# Learned estimates of DFT results for possibly hypothetical materials (not simulated directly)

Calculations on ZnMgSe2 [#26] with ML-r2SCAN yield a reflectance below the gap of 0.149. With ML-HSE06, we obtain for BeGeS [#156] a reflectance below the gap of 0.230. With ML-HSE06, we obtain for Mn3Zn3CrO11 [#11] a reflectance below the gap of 0.166. With ML-HSE06, we obtain for CaIrP2S6 [P-1] a reflectance below the gap of 0.182. Calculations on KNa9Ta4F30 [Pnn2] with ML-HSE06 yield a reflectance below the gap of 0.0298. Calculations on PbC10N2H8Cl2 [#12] with ML-r²SCAN and r²SCAN+rVV10 yield a reflectance below the gap of 0.086. With ML-r²SCAN and r²SCAN+rVV10, we obtain for YAgTeSe [#4] a reflectance below the gap of 0.250. Calculations on HfTa(PO4)3 [#161] with ML-HSE06 yield a reflectance below the gap of 0.0623. With ML-HSE06, we obtain for Ca6Cd2Sn2Cl6O9 [#31] a reflectance below the gap of 0.083. Calculations on Mg2NbN3 [#136] with ML-r2SCAN yield a reflectance below the gap of 0.154. With ML-HSE06, we obtain for neodymium orthophosphate [#88] a reflectance below the gap of 0.082. Calculations on Rh2V3O8 [C2/m] with ML-HSE06 yield a reflectance below the gap of 0.222. With ML-r2SCAN, we obtain for manganese(II) orthosilicate [#62] a reflectance below the gap of 0.090. Calculations on Ag2BiYS4 [#10] with ML-r2SCAN yield a reflectance below the gap of 0.269. Calculations on Pr2NBr3 [#72] with ML-HSE06 yield a reflectance below the gap of 0.123. Calculations on Mg4Ga6O12S [P63/mmc] with ML-r2SCAN yield a reflectance below the gap of 0.089.